- Mg45Zr4Sn3Sb (Cm, No. 8): ML-r2SCAN meta-GGA density of electronic states at εF 0.394 per eV per atom
- CrNi2 (Immm): ML-r2SCAN meta-GGA resistivity × MFP along the best axis 8.2 ×10⁻¹⁶ Ω m²